Predictions of a model fitted to DFT:

ML-r2SCAN meta-GGA run on In6Ni4Mg [I-42m, #121] finished: plasma energy ħω_p = 3.12 eV
ML-r2SCAN meta-GGA run on Rh13Fe12Zn [C2/m, #12] finished: plasma energy ħω_p = 4.38 eV
ML-r2SCAN meta-GGA run on Mn4Sc2YB2S9 [Cmcm, #63] finished: plasma energy ħω_p = 1.01 eV
ML-r2SCAN meta-GGA run on Au2Cu2Pd3 [C2/m, #12] finished: plasma energy ħω_p = 5.44 eV
ML-r2SCAN meta-GGA run on V2RhCr [P4/mmm] finished: plasma energy ħω_p = 4.27 eV
ML-r2SCAN meta-GGA run on Zn4PtMg [F-43m, #216] finished: plasma energy ħω_p = 3.30 eV
ML-r2SCAN meta-GGA run on Al2PdRh2 [C2/c, #15] finished: plasma energy ħω_p = 3.79 eV
ML-r2SCAN meta-GGA run on Pt15Co4Sc5Mg2 [Pbam, #55] finished: plasma energy ħω_p = 2.96 eV
ML-r²SCAN+rVV10 run on Ca2PtPd4Bi3 [P-4m2] finished: plasma energy ħω_p = 3.94 eV
ML-r2SCAN meta-GGA run on Sr3Al12Fe3B2Pd3Pt [Pmm2, #25] finished: plasma energy ħω_p = 2.51 eV
ML-r2SCAN meta-GGA run on RhIr2Bi2Sn4La9 [Cmmm, #65] finished: plasma energy ħω_p = 1.87 eV
ML-r2SCAN meta-GGA run on InAu6Sr2Si [R-3m, #166] finished: plasma energy ħω_p = 4.49 eV
ML-r2SCAN meta-GGA run on Dy10Nb4As4Au3O10 [I4/m, #87] finished: plasma energy ħω_p = 2.29 eV
ML-r2SCAN meta-GGA run on Sc2VRh [P4/mmm] finished: plasma energy ħω_p = 2.79 eV
ML-r2SCAN meta-GGA run on Au5Zn10Mg3Sr2 [I-4m2, #119] finished: plasma energy ħω_p = 4.68 eV
ML-r²SCAN+rVV10 run on Ti3O4 [R-3m, #166] finished: plasma energy ħω_p = 2.66 eV